CrSi/Si(111), with segregated Be | ML-r2SCAN with HSE06 band edges (remark: this method failed a lab check) | Ec − EF at the interface: 0.51 eV
YB2 on N-terminated diamond(111) | ML-r2SCAN with HSE06 band edges (remark: this method failed a lab check) | Ec − EF at the interface: 1.60 eV
RhSn/SiGe(110) | ML-r2SCAN with HSE06 band edges (remark: this method failed a lab check) | Ec − EF at the interface: 0.77 eV
Ta2AlC/InGaAs2(001) | ML-r2SCAN with HSE06 band edges (remark: this method failed a lab check) | Ec − EF at the interface: -0.23 eV
ZrIr3/ZnSe(001) | ML-r2SCAN with HSE06 band edges (remark: this method failed a lab check) | Ec − EF at the interface: 1.13 eV
LaZn5/diamond(100) | ML-r2SCAN with HSE06 band edges (remark: this method failed a lab check) | Ec − EF at the interface: 4.39 eV
ScP on AlN(000-1) | ML-r2SCAN with HSE06 band edges (remark: this method failed a lab check) | Ec − EF at the interface: 2.09 eV
Ag3In/GaSb(100) | ML-r2SCAN with HSE06 band edges (remark: this method failed a lab check) | Ec − EF at the interface: 0.42 eV
Zr5Si3/Ga2AsP(001) | ML-r2SCAN with HSE06 band edges (remark: this method failed a lab check) | Ec − EF at the interface: 0.96 eV
Pt7Cu/c-BN(110) | ML-r2SCAN with HSE06 band edges (remark: this method failed a lab check) | Ec − EF at the interface: 3.16 eV
YIr2/CdTe(001) | ML-r2SCAN with HSE06 band edges (remark: this method failed a lab check) | Ec − EF at the interface: 0.20 eV
Ru2B3/c-BN(001) | ML-r2SCAN with HSE06 band edges (remark: this method failed a lab check) | Ec − EF at the interface: 3.14 eV